| Formula | Space group | Functional | Longitudinal sound velocity [km s⁻¹] |
|---|---|---|---|
| orthorhombic SbCaZn2In4 | Amm2 | ML-r2SCAN | 3.33 |
| triclinic Ho6Cd4Sn5Te6S12 | P-1 | ML-r²SCAN+rVV10 | 3.52 |
| monoclinic Nb4AsTe5 | C2/m | ML-r2SCAN | 3.94 |
| tetragonal CuCa5Ni2O8 | P4/mmm | ML-r²SCAN+U | 7.37 |
| tetragonal ScCr7P2 | I4/mmm | ML-r2SCAN | 6.18 |
| cubic Ba6Sr2NiRh | Fm-3m | ML-r2SCAN | 2.62 |
| cubic PbS2 | Pa-3 | ML-r²SCAN+rVV10 | 3.21 |
| rhombohedral S12H28Br12Ni6N4Pb | R-3 | ML-r²SCAN+rVV10 | 3.32 |
| tetragonal Hg2CaZnS4 | I-42m | ML-r2SCAN | 3.71 |
| orthorhombic Gd4SiGeS10 | Fdd2 | ML-r²SCAN+rVV10 | 4.50 |
| C6Br6La2O8U | Pc | ML-r²SCAN+rVV10 | 3.06 |
| monoclinic CaIn3Al4 | Cc | ML-r2SCAN | 4.06 |